formula, functional, remark, conduction band step from the semiconductor to the insulator [eV]
Al₀.₆Y₀.₄O₁.₅/Si, ML-r²SCAN with hybrid band edges, a learned potential made the glass; this method failed a lab check, 1.70
Ta₀.₇Zr₀.₃O₂.₃₅/InAlAs₂, ML-r²SCAN with hybrid band edges, a learned potential made the glass; this method failed a lab check, 1.05
ZnO₀.₇₃Al₀.₁₈/GaN, ML-r²SCAN with hybrid band edges, a learned potential made the glass; this method failed a lab check, -0.48
ScO₁.₂₉N₀.₁₄/MoS₂ monolayer, ML-r²SCAN with hybrid band edges, a learned potential made the glass; this method failed a lab check, 2.66
Si₀.₇Nd₀.₃Te₁.₈₅/GaN, ML-r²SCAN with hybrid band edges, a learned potential made the glass; this method failed a lab check; 4f levels left out, 1.12
Ta₀.₇Hf₀.₃O₂.₃₅/SiGe, "ML-r²SCAN with hybrid band edges, after melting in r²SCAN", this method failed a lab check, 1.19
Ta₀.₆Ge₀.₄O₂.₃/GaAs, ML-r²SCAN with hybrid band edges, a learned potential made the glass; this method failed a lab check, 1.38
amorphous TiO2 on 4H-SiC, ML-r²SCAN with hybrid band edges, a learned potential made the glass; this method failed a lab check, -0.44